Values estimated by a neural network for possibly hypothetical materials (not calculations)

## Pt(111) on Al-ended V2AlC(0001) (211 MAX structure)
ML-r2SCAN+rVV10 results
remark: this method failed a lab check
work of separation: 4.81 J m-2

## film of NiAl(110) on B-type pentoxide-type Nb₂O₅(111)
ML-r2SCAN+rVV10 results
remark: this method failed a lab check
work of separation: 0.98 J m-2

## Cr(110) on ThO2(110) (fluorite structure)
ML-r2SCAN+rVV10 results
remark: this method failed a lab check
work of separation: 1.54 J m-2

## film of Ag(001) on orthorhombic perovskite-type NaTaO₃(010)
ML-r2SCAN+rVV10 results
remark: this method failed a lab check
work of separation: 0.53 J m-2

## film of Tl(0001) on rock salt-type TiC(110)
ML-r2SCAN+rVV10 results
remark: this method failed a lab check
work of separation: 1.89 J m-2

## film of Cr(110) on rock salt-type VC(001)
ML-r2SCAN+rVV10 results
remark: this method failed a lab check
work of separation: 3.45 J m-2

## film of La(111) on Sr-terminated orthorhombic perovskite-type SrZrO₃(010)
ML-r2SCAN+rVV10 results
remark: this method failed a lab check
work of separation: 1.25 J m-2

## film of Ti(0001) on Co2Si-type Ni₂Si(101)
ML-r2SCAN+rVV10 results
remark: this method failed a lab check
work of separation: 4.83 J m-2

## film of Ga(010) on Ga-terminated 211 MAX-type Ti₂GaC(0001)
ML-r2SCAN+rVV10 results
remark: this method failed a lab check
work of separation: 2.11 J m-2

## film of Cu(111) on C40-type NbSi₂(0001)
ML-r2SCAN+rVV10 results
remark: this method failed a lab check
work of separation: 3.49 J m-2

## film of Sc(0001) on TiO₂(110) (rutile type)
ML-r2SCAN+rVV10 results
remark: this method failed a lab check
work of separation: 3.88 J m-2

## film of Pd(111) on litharge-type PbO(001)
ML-r2SCAN+rVV10 results
remark: this method failed a lab check
work of separation: 1.30 J m-2

## film of La(111) on B-type pentoxide-type Ta₂O₅(100)
ML-r2SCAN+rVV10 results
remark: this method failed a lab check
work of separation: 2.10 J m-2

## film of Pt(001) on wurtzite-type BeO(11−20)
ML-r2SCAN+rVV10 results
remark: this method failed a lab check
work of separation: 0.87 J m-2

## film of TiAl(101) on berlinite-type GaPO₄(01−12)
ML-r2SCAN+rVV10 results
remark: this method failed a lab check
work of separation: 1.79 J m-2

## film of Rh(001) on Ga₂O₃(0001) (corundum type)
ML-r2SCAN+rVV10 results
remark: this method failed a lab check
work of separation: 1.68 J m-2

## film of TiAl(101) on rock salt-type BaO(001)
ML-r2SCAN+rVV10 results
remark: this method failed a lab check
work of separation: 1.20 J m-2

## film of CuAu(101) on anti-rutile-type Ti₂N(111)
ML-r2SCAN+rVV10 results
remark: this method failed a lab check
work of separation: 2.70 J m-2

## film of Ni(111) on fluorite-type BaF₂(110)
ML-r2SCAN+rVV10 results
remark: this method failed a lab check
work of separation: 0.48 J m-2

## film of Al(111) on Sr-terminated orthorhombic perovskite-type SrHfO₃(010)
ML-r2SCAN+rVV10 results
remark: this method failed a lab check
work of separation: 1.00 J m-2

## film of Cr(110) on Zr-terminated orthorhombic perovskite-type CaZrO₃(010)
ML-r2SCAN+rVV10 results
remark: this method failed a lab check
work of separation: 1.92 J m-2

## Pt(111) on BaWO4(001) (scheelite structure)
ML-r2SCAN+rVV10 results
remark: this method failed a lab check
work of separation: 0.69 J m-2

## film of Al(111) on β-YF3-type YF₃(010)
ML-r2SCAN+rVV10 results
remark: this method failed a lab check
work of separation: 0.26 J m-2

## film of Bi(0001) on fluorite-type CeO₂(110)
ML-r2SCAN+rVV10 results
remark: this method failed a lab check
work of separation: 0.42 J m-2